P2Te (No. 63); ML-r²SCAN+rVV10 (remark: without LO-TO splitting); highest optical phonon frequency at Γ 438 cm-1
Ba2AlO3F (No. 15); ML-r²SCAN (remark: without LO-TO splitting); highest optical phonon frequency at Γ 786 cm-1
Ca5In15Bi3As9 (No. 193); ML-r²SCAN+rVV10 (remark: without LO-TO splitting); highest optical phonon frequency at Γ 219 cm-1
ScFe (No. 189); ML-r²SCAN (remark: without LO-TO splitting); highest optical phonon frequency at Γ 267 cm-1
Nb3BP (No. 59); ML-r²SCAN (remark: without LO-TO splitting); highest optical phonon frequency at Γ 606 cm-1
SrCuF6 (P-1); ML-r²SCAN (remark: without LO-TO splitting); highest optical phonon frequency at Γ 613 cm-1
PbMgF4 (No. 36); ML-PBE0 (remark: without LO-TO splitting); highest optical phonon frequency at Γ 511 cm-1
ErSbO4 (I41/a); ML-r²SCAN+U (remark: without LO-TO splitting); highest optical phonon frequency at Γ 746 cm-1